Estimates, from a fitted model

compound | ML-estimated total thermal conductivity [W/(m K)]
K2NaAlP2 1.4
CaCd2N2 7.2
SbTe8O6Br5 0.8
Sn2H6Ga3F4 1.8
Ba3Te4As 0.69
MgVPt 15
tetragonal RbHgSb (P4/nmm) 1.0
In0.2Al0.8Se 3.9
cubic CuF (Fm-3m) 2.2
CoAg2BiSO3 1.0
BiZnSeO 1.2
Mg0.11Hg0.89Te 0.79
Tl3SH 2.2
Cu(InTe2)2 2.0
SmCrTeSe6 0.9
NbCu3Se0.09S3.91 3.8
TbNdO3 2.0
Ca1.004Mg0.982Fe0.011Mn0.0027Sr0.0003C2O6 5.7
TiSbSeO 3.7
TmCd2Bi2 7.1
Zr3As4 3.5
Tl6IrSe2S9 0.62
Rb6CdAg3I11 0.31
SBi2O6 1.5